Surrogate-model predictions

Calculations on an interstitial H atom neighboring an interstitial Li atom (H(i)–Li(i)) in CuAu-I ordered In0.5Ga0.5As (P-4m2) (compositionally ordered alloy) with estimated HSE06 yield a complex binding energy (positive = bound) for (H(i)-Li(i))²⁺ from H(i)⁺ + Li(i)⁺ of -0.23 eV.
Calculations on an interstitial H atom neighboring an interstitial Mn atom (H(i)–Mn(i)) in anatase O2Ti with ML-predicted HSE06 yield a complex binding energy (positive = bound) for (H(i)-Mn(i))³⁺ from H(i)⁺ + Mn(i)²⁺ of -0.06 eV.
With ML-predicted HSE06, we obtain for a Mo atom occupying a Zr lattice site neighboring a Ti atom occupying a Zr lattice site (MoZr–TiZr) in monoclinic O2Zr (P2_1/c) (remark: shallow levels aren't counted) a (+/2+) thermodynamic transition level above the valence band edge of 2.81 eV.
Calculations on a Sc atom occupying a B lattice site neighboring an interstitial H atom (Sc(B)–H(i)) in zinc-blende BN with estimated HSE06 (remark: shallow levels aren't counted) yield a (-/+) thermodynamic transition level above the valence band edge of 4.06 eV.
With ML-HSE06, we obtain for Br interstitial migration in rhombohedral AlLaO3 (-1 charge state) a migration barrier of 1.2 eV.
Calculations on a Ga-on-O antisite defect neighboring a Zn atom occupying a Ga lattice site (GaO–ZnGa) in β-Ga2O3 with estimated HSE06 (remark: shallow levels aren't counted) yield a (-/0) thermodynamic transition level above the valence band edge of 3.64 eV.
With ML-estimated HSE06, we obtain for a Hf atom occupying an In lattice site neighboring an interstitial Mn atom (Hf(In)–Mn(i)) in cubic In2O3 a complex binding energy (positive = bound) for neutral defects of 0.04 eV.
Calculations on a Re atom occupying a Mo lattice site neighboring a W atom occupying a Mo lattice site (ReMo–WMo) in 2H-MoS2 (P6_3/mmc) with surrogate HSE06 (remark: shallow levels aren't counted) yield a (0/+) thermodynamic transition level above the valence band edge of 0.98 eV.
With estimated r²SCAN, we obtain for Co interstitial migration in 4H-CSi (neutral) a migration barrier of 1.55 eV.
Calculations on a Te atom occupying an As lattice site neighboring an interstitial N atom (Te(As)–N(i)) in zinc-blende AsB with surrogate HSE06 yield a complex binding energy (positive = bound) for neutral defects of 1.91 eV.
With ML-predicted HSE06, we obtain for an In atom occupying a Hf lattice site neighboring a Si atom occupying an O lattice site (InHf–SiO) in baddeleyite-type HfO2 (remark: shallow levels aren't counted) a (3+/5+) thermodynamic transition level above the valence band edge of 2.18 eV.
Calculations on a substitutional Be dopant neighboring an interstitial Fe atom (Be(Si)–Fe(i)) in Si-I with surrogate HSE06 yield a complex binding energy (positive = bound) for (Be(Si)-Fe(i))⁻ from Be(Si)²⁻ + Fe(i)⁺ of 1.2 eV.
With ML-estimated HSE06, we obtain for a N atom occupying an O lattice site neighboring an Y atom occupying a Zr lattice site (NO–YZr) in ordered Hf0.5Zr0.5O2 (Pc) (compositionally ordered alloy) (remark: shallow levels aren't counted) a (2+/3+) thermodynamic transition level above the valence band edge of 1.31 eV.
With ML-r²SCAN, we obtain for W migration by the interstitial mechanism in Cu2O (Pn-3m) (cuprite, charge +2) a migration barrier of 1.05 eV.
Calculations on a Be atom occupying a Sn lattice site neighboring a Te atom occupying an O lattice site (BeSn–TeO) in rutile O2Sn (P4_2/mnm) with ML-estimated HSE06 yield a complex binding energy (positive = bound) for (Be(Sn)-Te(O))⁵⁺ from Be(Sn)⁺ + Te(O)⁴⁺ of 5.12 eV.
With estimated HSE06, we obtain for a Zn atom occupying a Ge lattice site neighboring a missing Ge atom (ZnGe–VGe) in rutile GeO2 (P4_2/mnm) (remark: shallow levels aren't counted) a (0/+) thermodynamic transition level above the valence band edge of 0.29 eV.
Calculations on a Zn atom occupying a Si lattice site neighboring a missing N atom (ZnSi–VN) in beta-N4Si3 with ML-HSE06 yield a complex binding energy (positive = bound) for (Zn(Si)-v(N))⁺ from Zn(Si)⁰ + v(N)⁺ of 3.51 eV.
Calculations on a Zn atom occupying a Ga lattice site neighboring a Zr atom occupying a Ga lattice site (ZnGa–ZrGa) in zinc-blende GaSb with ML-predicted HSE06 yield a complex binding energy (positive = bound) for (Zn(Ga)-Zr(Ga))⁰ from Zn(Ga)⁻ + Zr(Ga)⁺ of 0.24 eV.
Calculations on the Ga–vacancy pair moving on the Si sublattice in fluorite-type NiSi2 with estimated r²SCAN yield a migration barrier of 1.77 eV.
Calculations on the Re–vacancy pair moving on the Ir sublattice in fcc Ir with surrogate r²SCAN yield a migration barrier of 2.64 eV.
Calculations on the Be–vacancy pair moving on the Cu sublattice in fcc Cu with ML-estimated r²SCAN yield a migration barrier of 0.7 eV.
Calculations on Br interstitial migration in zinc-blende AlAs (+1 charge state) with ML-predicted r²SCAN yield a migration barrier of 1.22 eV.
With ML-HSE06, we obtain for a Fe atom occupying an Al lattice site neighboring a S atom occupying an O lattice site (FeAl–SO) in alpha-Al2O3 (remark: shallow levels aren't counted) a (-/0) thermodynamic transition level above the valence band edge of 4.33 eV.
With ML-estimated HSE06, we obtain for Nb on Si's site next to S on O's site in alpha-quartz SiO2 (P3221) a complex binding energy (positive = bound) for (Nb(Si)-S(O))⁰ from Nb(Si)⁰ + S(O)⁰ of 0.65 eV.
Calculations on Fe interstitial migration in rhombohedral LiO3Ta (neutral) with ML-HSE06 yield a migration barrier of 0.88 eV.
Calculations on a Na atom occupying a Zn lattice site neighboring an Y atom occupying a Ga lattice site (NaZn–YGa) in indium gallium zinc oxide (InGaZnO4) (P2/m) (compositionally ordered alloy) with estimated HSE06 yield a complex binding energy (positive = bound) for neutral defects of 0.14 eV.
With ML-predicted HSE06, we obtain for a Cu atom occupying a Be lattice site neighboring a Ga atom occupying a Be lattice site (CuBe–GaBe) in wurtzite BeO a complex binding energy (positive = bound) for Fermi level in the middle of the gap of 0.75 eV.
Calculations on a K atom occupying a Si lattice site neighboring an Y atom occupying a Si lattice site (KSi–YSi) in zircon-type HfO4Si with ML-estimated HSE06 (remark: shallow levels aren't counted) yield a (3-/2-) thermodynamic transition level above the valence band edge of 3.15 eV.
With surrogate HSE06, we obtain for K on C's site next to S on C's site in C (Fd-3m) a complex binding energy (positive = bound) for neutral defects of 7.31 eV.
With estimated HSE06, we obtain for a C atom occupying a Zn lattice site neighboring a missing O atom (CZn–VO) in B4 OZn (remark: shallow levels aren't counted) a (+/2+) thermodynamic transition level above the valence band edge of 2.15 eV.
Calculations on a N atom occupying an O lattice site neighboring a N atom occupying an O lattice site (NO–NO) in cubic O3Y2 (Ia-3) with ML-HSE06 yield a complex binding energy (positive = bound) for (N(O)-N(O))⁰ from N(O)⁰ + N(O)⁰ of 0.96 eV.
With ML-predicted HSE06, we obtain for a La atom occupying a Sn lattice site neighboring an interstitial vanadium atom in tetragonal OSn a complex binding energy (positive = bound) for (La(Sn)-vanadium(i))⁺ from La(Sn)⁻ + vanadium(i)²⁺ of 0.93 eV.